cubic Mg12GeAs3N4 (Im-3m, No. 229) / ML-PBEsol / predicted E_gap 0.0 eV
Cu3Zn5 (Cmmm) / ML-r²SCAN / predicted E_gap 0.0 eV
tetragonal Nb5PdFe2 (I4/mmm, No. 139) / ML-r²SCAN / predicted E_gap 0.0 eV
orthorhombic WCr2B4 (Immm, No. 71) / ML-r²SCAN / predicted E_gap 0.0 eV